These calculated values have been blurred a little, so none is exact

4H-SiC (space group P6₃mc), Ga–F complex (Ga_{Si}–Fᵢ); approximate HSE06; binding energy Eb for EF at midgap (isolated defects minus complex) -0.67 eV
monoclinic HfO₂ (space group P2₁/c), Ca–W complex (Ca_{Hf}–W_{Hf}); approximate HSE06 (remark: some electrons of W_Hf(-3) may be the host's own); binding energy Eb for EF at the CBM (isolated defects minus complex) -0.41 eV
α-SnO (space group P4/nmm), vacancy–H complex (V_{O}–Hᵢ); approximate HSE06 (remark: the atom fills the vacancy); binding energy Eb for EF at the VBM (isolated defects minus complex) 0.53 eV
α-Al₂O₃ (space group R-3c), vacancy–vacancy complex (V_{Al}–V_{O}); approximate HSE06 (remark: the host may rearrange around v_Al–v_O(+2); v_Al can rearrange into a lower defect); binding energy Eb for V_{Al}⁰ + V_{O}²⁺ -> (V_{Al}-V_{O})²⁺ (isolated defects minus complex) 1.46 eV
diamond cubic Si (space group Fd-3m), C on Si's site next to interstitial O; approximate HSE06; binding energy Eb for C_{Si}⁰ + Oᵢ⁰ -> (C_{Si}-Oᵢ)⁰ (isolated defects minus complex) 0.77 eV
monoclinic ZrO₂ (space group P2₁/c), Al–C complex (Al_{Zr}–C_{O}); approximate HSE06; (3+/2+) triple donor level above the valence band 3.76 eV
zinc-blende GaAs (space group F-43m), Be on Ga's site next to Ga on As's site; approximate HSE06; (0/−) acceptor level below the conduction band 0.98 eV
beta-Ga₂O₃ (space group C2/m), Ca–H complex (Ca_{Ga}–Hᵢ); approximate HSE06; (+/0) donor level below the conduction band 3.89 eV